{"formula": "intermetallic Y6Al12Co5Ru6", "sg": "P2/m, No. 10", "xc": "ML-DFT (r2SCAN)", "imaginary part of the interband dielectric function at 5 eV": 7.6}